Machine-learning estimates, not calculations

surrogate r²SCAN+rVV10 predicts that Pnma LaGaO3(001) on Fm-3m Li2Te(110) has a work of separation of 1.1 J m⁻².

surrogate r²SCAN+rVV10 predicts that Pm-3m LaZn(110) on P-6m2 MoP(10-10) has a work of separation of 2.9 J m⁻².

surrogate r²SCAN+rVV10 gives orthorhombic CaMnO3(010) with a TaN(10-11) (P-62m) overlayer (remark: this method failed a lab check: work of separation) a work of separation of 2.9 J m⁻².

surrogate r²SCAN+rVV10 gives P6/mmm ThNi2(0001) on Pnma BaH2(001) (remark: this method failed a lab check: work of separation) a work of separation of 1.8 J m⁻².

surrogate r²SCAN+rVV10 predicts that rhombohedral Ga2O3(0001) with a trigonal Mg4Ta2O9(0001) overlayer has a work of separation of 2.6 J m⁻².

surrogate r²SCAN+rVV10 predicts that tetragonal ZnGa2Se4(100) with an orthorhombic PtGe(011) overlayer (remark: this method failed a lab check: work of separation) has a work of separation of 0.6 J m⁻².

surrogate r²SCAN+rVV10 predicts that Fm-3m LaSe(100) on Pnnm OsP2(010) (remark: this method failed a lab check: work of separation) has a work of separation of 1.9 J m⁻².

surrogate r²SCAN+rVV10 gives bcc Mo(111) with a hexagonal Sr(10-11) overlayer a work of separation of 2.3 J m⁻².